Estimates for ideal, clean interfaces

ML-predicted r2SCAN+rVV10 predicts that the NbAu2 (10-10)/MgCl2 (0001) interface (remark: this method failed a lab check: work of separation) has an ideal work of separation of 0.3 J/m^2. ML-predicted r2SCAN+rVV10 gives the cubic La (111)/HoHg (111) interface an ideal work of separation of 2.1 J/m^2.